# Surrogate-model predictions for materials that may not exist

Calculations on the (001) Ba2As2O7 surface (space group Pnma) (from the bulk band edges) with ML-HSE06 hybrid DFT yield a VBM depth below vacuum of 7.17 eV.

With ML-r2SCAN meta-GGA, we obtain for the (010) Ag2HgGeS4 surface (space group Pmn21) (from the bulk band edges) a VBM depth below vacuum of 5.62 eV.